Surrogate-model predictions

Task: estimate the ML-predicted r2SCAN+rVV10 result for SrHg (110) (Pm-3m) on an Ag (100) (Fm-3m) substrate.
Answer: work of separation (WoS) 1.7 J m⁻²

Task: estimate the ML-predicted r2SCAN+rVV10 result for Co2FeSi (110) (Fm-3m) on an InGaN2 (100) (Pmc2_1) [wurtzite (11-20)] substrate (remark: this method failed a lab check: work of separation).
Answer: work of separation (WoS) 2.7 J m⁻²

Q: What does ML-predicted r2SCAN+rVV10 give for K2Pt (110) (Fm-3m) on an AlGaN2 (100) (Pmc2_1) [wurtzite (11-20)] substrate?
A: The work of separation (WoS) is 0.9 J m⁻².

Q: What does ML-predicted r2SCAN+rVV10 give for P4/mbm Nb3B2(111) on Fm-3m Ir2P(111)?
A: The work of separation (WoS) is 4.5 J m⁻².

Q: What does ML-predicted r2SCAN+rVV10 give for Ta5Ge3 (110) (I4/mcm) on a LiI (110) (Fm-3m) substrate (remark: this method failed a lab check: work of separation)?
A: The work of separation (WoS) is 0.9 J m⁻².

Task: estimate the ML-predicted r2SCAN+rVV10 result for TaTe4 (100) (P4/mcc) on a Cu15Si4 (100) (I-43d) substrate.
Answer: work of separation (WoS) 1.2 J m⁻²

Task: estimate the ML-predicted r2SCAN+rVV10 result for Mo5Ge3 (110) (I4/mcm) on a NiAl (110) (Pm-3m) substrate.
Answer: work of separation (WoS) 3.2 J m⁻²

Q: What does ML-predicted r2SCAN+rVV10 give for Fe (110) (Im-3m) on a Hf2Si (101) (I4/mcm) substrate?
A: The work of separation (WoS) is 3.6 J m⁻².

Q: What does ML-predicted r2SCAN+rVV10 give for P42/mnm IrO2(101) on R-3m As(0001)?
A: The work of separation (WoS) is 1.2 J m⁻².

Q: What does ML-predicted r2SCAN+rVV10 give for NiSb2 (110) (Pnnm) on a MoB2 (01-12) (R-3m) substrate?
A: The work of separation (WoS) is 2.8 J m⁻².

Q: What does ML-predicted r2SCAN+rVV10 give for Ar (111) (Fm-3m) on a SiO2 (100) (I-42d) substrate?
A: The work of separation (WoS) is 0.2 J m⁻².

Task: estimate the ML-predicted r2SCAN+rVV10 result for Th (110) (Fm-3m) on a Cr2AlC (0001) (P6_3/mmc) substrate.
Answer: work of separation (WoS) 3.1 J m⁻²

Q: What does ML-predicted r2SCAN+rVV10 give for P4/nmm PaAs2(001) on Cmcm BaPd(010)?
A: The work of separation (WoS) is 1 J m⁻².

Q: What does ML-predicted r2SCAN+rVV10 give for Pt (110) (Fm-3m) on a K2SO4 (100) (Pnma) substrate (remark: this method failed a lab check: work of separation)?
A: The work of separation (WoS) is 0.3 J m⁻².

Task: estimate the ML-predicted r2SCAN+rVV10 result for Y3Ge5 (001) (Fdd2) on a Ni3Se2 (10-11) (R32) substrate.
Answer: work of separation (WoS) 1.6 J m⁻²

Q: What does ML-predicted r2SCAN+rVV10 give for C2/m Y2Si2O7(110) on P63/mmc YSF(0001)?
A: The work of separation (WoS) is 1.5 J m⁻².